Hg2ZnS3 (space group Cmc21, #36), Ir_Zn defect, in the growth limit that most favours this defect | ML-r²SCAN with HSE06 band edges (remark: further charges may be stable) | formation energy with Fermi level at valence band top (charge -1) 3.33 eV
alpha-La2WO6, C_O defect, in the growth limit that most favours this defect | ML-r²SCAN with HSE06 band edges (remark: further charges may be stable) | formation energy with Fermi level at valence band top (charge -1) 7.25 eV
PdInAlF6 (space group P3m1, #156), F_i defect, in the growth limit that most favours this defect | ML-r²SCAN with HSE06 band edges (remark: further charges may be stable) | formation energy with Fermi level at valence band top (charge -1) 2.76 eV
Ca2NF (space group Fd-3m, #227), H_i defect, in the growth limit that most favours this defect | ML-r²SCAN with HSE06 band edges (remark: further charges may be stable) | formation energy with Fermi level at valence band top (charge -1) 2.50 eV
FeSe2 (space group Pnnm, #58), N_Se defect, in the growth limit that most favours this defect | ML-r²SCAN with HSE06 band edges (remark: further charges may be stable) | formation energy with Fermi level at valence band top (charge -1) 5.02 eV
PbFCl-type NdOCl, Hf_Nd defect, in the growth limit that most favours this defect | ML-r²SCAN with HSE06 band edges (remark: further charges may be stable) | formation energy with Fermi level at valence band top (charge -1) 7.31 eV
Ca4RaO5 (space group I4/m), N on O's site, in the growth that favours it most | ML-r²SCAN with HSE06 band edges (remark: further charges may be stable) | formation energy with Fermi level at valence band top (charge -1) 3.54 eV
Cu2ZrTe3 (space group C2/m, #12), Si_Zr defect, in the growth limit that most favours this defect | ML-r²SCAN+rVV10 with HSE06 band edges (remark: further charges may be stable) | formation energy with Fermi level at valence band top (charge -1) 1.34 eV
CaTiS3 (space group Pnma, #62), H_i defect, in the growth limit that most favours this defect | ML-r²SCAN with HSE06 band edges (remark: further charges may be stable) | formation energy with Fermi level at valence band top (charge -1) 2.97 eV
Ca2GaNbO6 (space group Fm-3m, #225), Va_Ca defect, in the growth limit that most favours this defect | ML-r²SCAN with HSE06 band edges (remark: further charges may be stable) | formation energy with Fermi level at valence band top (charge -1) 4.45 eV
SrCa2O3 (space group P-3m1, #164), H_i defect, in the growth limit that most favours this defect | ML-r²SCAN with HSE06 band edges (remark: further charges may be stable) | formation energy with Fermi level at valence band top (charge -1) 5.81 eV
Cd4TeS3 (space group Pmn21), F on Te's site, in the growth that favours it most | ML-r²SCAN+rVV10 with HSE06 band edges (remark: further charges may be stable) | formation energy with Fermi level at valence band top (charge -1) 3.01 eV
Mg2HgCdS4 (space group I-42m, #121), H_i defect, in the growth limit that most favours this defect | ML-r²SCAN with HSE06 band edges (remark: further charges may be stable) | formation energy with Fermi level at valence band top (charge -1) 4.28 eV
CdMo2TeO9 (space group P21), Te on Mo's site, in the growth that favours it most | ML-r²SCAN with HSE06 band edges (remark: further charges may be stable) | formation energy with Fermi level at valence band top (charge -1) 4.09 eV
Zn4TeS3 (space group R3m, #160), O_S defect, in the growth limit that most favours this defect | ML-r²SCAN+rVV10 with HSE06 band edges (remark: further charges may be stable) | formation energy with Fermi level at valence band top (charge -1) 2.59 eV
PbO (space group Pbcm, #57), Li_Pb defect, in the growth limit that most favours this defect | ML-r²SCAN+rVV10 with HSE06 band edges (remark: further charges may be stable) | formation energy with Fermi level at valence band top (charge -1) 2.17 eV